The (100) face of nickel germanate (Ni2GeO4) (Fddd) (from the bulk band edges) was studied in ML-r2SCAN+U, where its ionization potential equals 7.33 eV. The (100) face of barium calcium niobium oxide BaCa2Nb2O8 (P-1) (from the bulk band edges) was studied in ML-HSE06 hybrid DFT, where its ionization potential equals 6.98 eV.